Properties predicted by machine learning for real and hypothetical materials (not simulated directly).

When Ga<sub>11</sub>Ge<sub>24</sub>Se<sub>65</sub> glass is calculated with ML-r²SCAN+rVV10 (remark: a learned potential made the glass), the Young's modulus of elasticity is 20.2 GPa.
We ran ML-r2SCAN on Mg<sub>2</sub>Zn<sub>3</sub>Sn (space group #194) and found that its G is 21.8 GPa.
We ran ML-r2SCAN on Sc<sub>8</sub>Se<sub>2</sub>O<sub>9</sub> (space group #35) and found that its direction-averaged coefficient of linear thermal expansion (CLTE) at 300 K is 8.7 ppm/°C.
When CaNiCe<sub>4</sub>O<sub>8</sub> (space group #11) is calculated with ML-HSE06, the clamped-ion dielectric permittivity ε(∞) is 4.51.